Estimates from a network trained on simulations for materials that may not exist (not simulated directly):

Task: estimate the ML-r2SCAN result for a (100)-oriented surface of Sr$_{3}$In$_{3}$N$_{5}$ (space group P$\bar{1}$).
Answer: estimated surface bandgap E$_{g}$ 0.67 eV

Task: estimate the ML-r2SCAN+U result for a (0001)-oriented surface of In$_{2}$ScF$_{9}$ (space group P$\bar{3}$m1).
Answer: estimated surface bandgap E$_{g}$ 4.12 eV

Q: What does ML-r2SCAN give for the (011) surface of CuAg3S2 (space group Ibam)?
A: The estimated surface bandgap E$_{g}$ is 1.05 eV.

Q: What does ML-r2SCAN give for a (211)-oriented surface of RaCeO$_{3}$ (space group Imma)?
A: The estimated surface bandgap E$_{g}$ is 2.05 eV.

Q: What does ML-r2SCAN give for a (10$\bar{1}$2)-oriented surface of Cs$_{2}$Te$_{2}$ (space group P6$_{3}$/mmc)?
A: The estimated surface bandgap E$_{g}$ is 1.02 eV.

Task: estimate the ML-r2SCAN result for a (100)-oriented surface of LiVO$_{2}$F$_{2}$ (space group P2$_{1}$/c).
Answer: estimated surface bandgap E$_{g}$ 2.73 eV

Task: estimate the ML-r2SCAN+U result for the (0001) surface of MgMn3O7 (space group R-3).
Answer: estimated surface bandgap E$_{g}$ 2.24 eV

Task: estimate the ML-r2SCAN result for a (100)-oriented surface of Y$_{2}$ZrS$_{5}$ (space group Pnma).
Answer: estimated surface bandgap E$_{g}$ 1.48 eV

Q: What does ML-r2SCAN+rVV10 give for a (101)-oriented surface of MgZnTe$_{2}$ (space group I$\bar{4}$2d)?
A: The estimated surface bandgap E$_{g}$ is 1.88 eV.

Task: estimate the ML-r2SCAN+rVV10 result for a (100)-oriented surface of Fe$_{7}$MgTe$_{8}$ (space group F$\bar{4}$3m).
Answer: estimated surface bandgap E$_{g}$ 0.22 eV

Task: estimate the ML-r2SCAN result for a (110)-oriented surface of LuSbO$_{4}$ (space group C2/c).
Answer: estimated surface bandgap E$_{g}$ 2.85 eV

Q: What does ML-r2SCAN give for a (10$\bar{1}$1)-oriented surface of K$_{2}$SrTc$_{6}$Cl$_{18}$ (space group R$\bar{3}$)?
A: The estimated surface bandgap E$_{g}$ is 0.98 eV.

Task: estimate the ML-r2SCAN result for a (101)-oriented surface of Ca(Sb$_{3}$)$_{2}$ (space group C2).
Answer: estimated surface bandgap E$_{g}$ 0.33 eV

Task: estimate the ML-r2SCAN result for the (210) surface of MgCuAs (space group Pnma).
Answer: estimated surface bandgap E$_{g}$ 0.10 eV

Task: estimate the ML-r2SCAN result for a (10$\bar{1}$)-oriented surface of Ca$_{4}$AlNbO$_{8}$ (space group P2$_{1}$/c).
Answer: estimated surface bandgap E$_{g}$ 3.22 eV

Task: estimate the ML-r2SCAN result for the (001) surface of NaRhF4 (space group P21/c).
Answer: estimated surface bandgap E$_{g}$ 1.05 eV